Machine-learning estimates, not calculations

## film of Ni2Si (001) on trigonal GeO2 (10-10)
ML-estimated r²SCAN+rVV10 results
remark: this method failed a lab check: work of separation
ideal work of separation: 2.94 J m-2

## R-3c Ni3C(01-12) on Pm-3m LaB6(111)
ML-estimated r²SCAN+rVV10 results
ideal work of separation: 3.07 J m-2

## film of NaH (100) on BaTe2 (112)
ML-estimated r²SCAN+rVV10 results
ideal work of separation: 0.37 J m-2

## film of BaAg2 (011) on TaO2 (100)
ML-estimated r²SCAN+rVV10 results
ideal work of separation: 1.1 J m-2

## NiAl (110) bonded to GaPO4 (01−12)
ML-estimated r²SCAN+rVV10 results
remark: this method failed a lab check: a work of adhesion's change between two substrates
ideal work of separation: 0.97 J m-2

## R-3m Ge4As2Te7(0001) on P41212 SiO2(001)
ML-estimated r²SCAN+rVV10 results
ideal work of separation: 0.65 J m-2

## Pm-3m PrMg(110) on I4/mmm Pt2Si(101)
ML-estimated r²SCAN+rVV10 results
ideal work of separation: 3.08 J m-2

## Pm-3m FeNi3(111) on Cmcm Ca3VN3(001)
ML-estimated r²SCAN+rVV10 results
remark: this method failed a lab check: work of separation
ideal work of separation: 2.08 J m-2

## film of Ir2Si (001) on GeAsSe (001)
ML-estimated r²SCAN+rVV10 results
remark: this method failed a lab check: work of separation
ideal work of separation: 1.02 J m-2

## P4/mcc TaTe4(100) on Fm-3m Co2MnSi(111)
ML-estimated r²SCAN+rVV10 results
ideal work of separation: 2.12 J m-2

## film of Ni3Sn4 (001) on KAs (001)
ML-estimated r²SCAN+rVV10 results
remark: this method failed a lab check: work of separation
ideal work of separation: 0.62 J m-2

## Pm-3m PaIr3(111) on Fd-3m YNi2(111)
ML-estimated r²SCAN+rVV10 results
ideal work of separation: 3.82 J m-2